Task: estimate the ML model of the study of adsorption in HSE06+D4 (starting from r2SCAN+rVV10's structures) result for the (100) facet of tetragonal PrNb₃B (P4mm).
Answer: E_ads(S) from HSE06+D4 -3.88 eV

Q: What does ML-DFT (r2SCAN) give for 6H hexagonal perovskite Ba₃SrTa₂O₉?
A: The K0 is 88 GPa.

Task: estimate the ML-DFT (r2SCAN) result for Sc and Ba on each other's sites in Ba3Sc4O9 (R-3) (charge: 0).
Answer: formation energy of a close antisite pair 3.06 eV

Task: estimate the ML-r2SCAN+rVV10 with HSE06 band edges result for Ccce AuSn4(001) on I-43d Th3Sb4(110) (remark: this method failed a lab check).
Answer: Ec − EF at the interface -0.17 eV

Q: What does ML-hybrid DFT (HSE06) give for orthorhombic SrCaBAs₂F (Pnma)?
A: The estimated VBM–CBM gap is 1.56 eV.

Q: What does ML-r2SCAN+rVV10 give for cubic Cu (111) on top of tetragonal KAlF₄ (102) (remark: this method failed a lab check)?
A: The work of separation is 0.33 J m-2.

Q: What does ML-DFT (r2SCAN) give for CuGe4PbO10 (P1)?
A: The static dielectric constant κ is 11.5.

Q: What does ML-r2SCAN+rVV10 give for amorphous Ti48Al27Y25 oxide (remark: a learned potential made the glass)?
A: The ΔE_form is -3.46 eV per atom.

Q: What does ML-DFT (r2SCAN) give for hexagonal ErRhGa (P6̄2m)?
A: The plasma energy ħω_p is 3.54 eV.

Task: estimate the ML-DFT (r2SCAN) result for trigonal PaP₂O₆F₂ (P3̄m1).
Answer: ion-clamped dielectric constant (r²SCAN) 2.71

Q: What does ML-r2SCAN+rVV10 give for Y4BiHf2Se (P2/m)?
A: The shear modulus of elasticity is 37.5 GPa.

Task: estimate the ML-r2SCAN with HSE06's shift result for amorphous In32Sn27Ta24Cr17 oxide (remark: a learned potential made the glass; this method failed a lab check).
Answer: estimated Tauc gap 3.61 eV